These calculated values have been blurred a little, so none is exact

A complex of substitutional La on the Al sublattice and Mg at an Al site in corundum (Al2O3) was studied in approximate HSE06, where its transition level for 0/-1 relative to the VBM equals 1.57 eV.
Within approximate HSE06, Zn on Si's site in diamond cubic Si is found to have a transition level above valence band (-1/-2) of 0.62 eV.
Within approximate HSE06, the 1NN complex of the C_O substitutional defect with an extra K atom between lattice sites in alpha-quartz SiO2 (P3221) is found to have a 0/-1 ionization level above the VBM of 3.74 eV.
The Al_Y-Zr_Y pair in bixbyite Y2O3 was studied in approximate HSE06, where its pair binding energy at total charge 0 equals 0.32 eV.
C replacing an O atom next to Ti replacing a Hf atom in monoclinic HfO2 was studied in approximate HSE06, where its ε(+4/+2) referenced to the valence band edge equals 2.75 eV.
The La_Hf-Si_Hf pair in hafnon, HfSiO4 was studied in approximate HSE06, where its binding energy for all-neutral constituents equals 0.62 eV.
A complex of silicon substituting for arsenic and silicon replacing a boron atom in c-BAs was studied in approximate HSE06, where its binding energy associated with Si_As(-1) + Si_B(+1) → Si_As–Si_B(0) equals 0.87 eV.
Within approximate HSE06, the Al_Si-Al_Si pair in 4H-SiC (P63mc) is found to have a (-1/-2) level measured from the valence band maximum of 0.48 eV.
Within approximate HSE06, the first-neighbour pair formed by one Ti atom in place of a host Zr atom and La occupying one Zr site in monoclinic ZrO2 is found to have a neutral-state association energy of 0.19 eV.
Within approximate HSE06, the Si vacancy adjacent to an interstitial H atom in beta-Si3N4 (P63/m) (remark: v_Si(-4) may not be converged; v_Si can rearrange into a lower defect) is found to have a binding energy for E_F pinned at the conduction band's bottom of 0.11 eV.
Within approximate HSE06, S at an O site next to a Li_i interstitial in beta-Ga2O3 (C2/m) is found to have a Fermi-level-dependent binding energy at mid-gap of -0.5 eV.
N at a site normally held by O and F on the O sublattice on neighbouring sites in rhombohedral LaAlO3 was studied in approximate HSE06 (remark: the host may rearrange around F_O–N_O(+3)), where its (+4/+3) level measured from the valence band maximum equals 1.59 eV.
Within approximate HSE06, migration of interstitial Ga in HfZrO4 (Pc) (ordered ferroelectric, charge +1) is found to have a kinetic barrier to long-range diffusion (along [1 0 0]) of 1.6 eV.
Within approximate HSE06, the Li_Al-V_N pair in wurtzite AlN (P63mc) is found to have a thermodynamic charge transition level (+1/0) from the valence band of 1.9 eV.
Mn occupying one Ga site in the first coordination shell of the N vacancy in wurtzite GaN was studied in approximate HSE06, where its energy gain upon Mn_Ga(+1) + v_N(+1) → Mn_Ga–v_N(+2) equals 0.58 eV.
Within approximate HSE06, the Hf_Ge substitutional defect in the first coordination shell of a vacancy on the Ge sublattice in α-quartz GeO2 (remark: v_Ge can rearrange into a lower defect) is found to have a binding energy, neutral complex from neutral partners of 2.69 eV.
Al on interstitial sites [+3] in In2O3 (Ia-3) (bixbyite) was studied in approximate HSE06, where its rate-limiting migration barrier (in all three dimensions) equals 1.73 eV.
N replacing an O atom beside Cl replacing an O atom in wurtzite ZnO was studied in approximate HSE06, where its pair binding energy at total charge 0 equals 0.6 eV.
The Zn_Ga-Zn_Ga complex in zinc-blende GaAs was studied in approximate HSE06, where its energy released by the reaction Zn_Ga(-1) + Zn_Ga(-1) + h⁺ → Zn_Ga–Zn_Ga(-1) equals 0.14 eV.
Within approximate HSE06, a single P atom replacing In next to a single P atom replacing In in zinc-blende InP is found to have a binding energy of the -2 complex of 1.14 eV.